Values estimated by a neural network for materials that may not exist

[ML-r2SCAN with HSE06 band edges] ScGe/Si(100) contact, with Se segregation (remark: this method failed a lab check): n-type Schottky barrier = 0.20 eV